Surrogate-model predictions

Within ML-DFT-r2SCAN, vacancy-assisted diffusion of substitutional Cr on N sites in WC-type TaN (space group P-6m2, No. 187) is found to have a migration barrier of 4.51 eV. Within estimated DFT-HSE06, the F–C complex (F_i–C_B) in h-BN is found to have a complex binding energy (EF at midgap, energy cost of separating the pair) of 1.81 eV. N on O's site next to Se on O's site in hexagonal La2O3 (space group P-3m1) was studied in ML-DFT-HSE06, where its complex binding energy ((N_O-Se_O) (q = +3) from N_O (q = +3) + Se_O (q = 0), energy cost of separating the pair) equals 1.4 eV. The Cu–P complex (Cu_i–P_Si) in Si-I was studied in ML-estimated DFT-HSE06, where its complex binding energy ((P_Si-Cu_i) (q = +1) from P_Si (q = +1) + Cu_i (q = 0), energy cost of separating the pair) equals 0.05 eV. Within surrogate DFT-HSE06, the Li–F complex (Li_Zn–F_S) in zinc-blende ZnS is found to have a complex binding energy (EF at midgap, energy cost of separating the pair) of 1.11 eV. Within ML-estimated DFT-HSE06, the O–Cl complex (O_i–Cl_O) in α-Al2O3 (remark: shallow levels aren't counted) is found to have a (3+/2+) charge transition level above the VBM of 0.15 eV. The N–Bi complex (N_i–Bi_Si) in 3C-SiC was studied in ML-DFT-HSE06, where its complex binding energy ((Bi_Si-N_i) (q = +2) from Bi_Si (q = +1) + N_i (q = +1), energy cost of separating the pair) equals -0.71 eV. The Mn–Zn complex (Mn_i–Zn_Al) in wurtzite AlN (space group P63mc, No. 186) was studied in estimated DFT-HSE06 (remark: shallow levels aren't counted), where its (2+/+) charge transition level above the VBM equals 1.2 eV. Within ML-predicted DFT-r2SCAN, migration of the vanadium interstitial in zinc-blende GaSb (space group F-43m, No. 216) (q = +1) is found to have a migration barrier of 0.93 eV. Within ML-DFT-HSE06, As on P's site next to C on In's site in zinc-blende InP (space group F-43m) is found to have a complex binding energy ((As_P-C_In) (q = +1) from As_P (q = 0) + C_In (q = +1), energy cost of separating the pair) of 0.45 eV. Within surrogate DFT-HSE06, Cd on Hf's site next to interstitial Co in HfZrO4 (space group Pc) (an ordered alloy) (remark: shallow levels aren't counted) is found to have a (+/0) charge transition level above the VBM of 1.99 eV. Within ML-predicted DFT-HSE06, migration of the As interstitial in zinc-blende ZnTe (space group F-43m, No. 216) (q = +2) is found to have a migration barrier of 0.88 eV.